crystal  symmetry  functional  me* (DOS) [m₀]
K₂Li₂HfSe₄  C2/m  ML-r2SCAN+rVV10  1.12
LiHg₂GaTe₄  I4̄  ML-r2SCAN+rVV10  0.081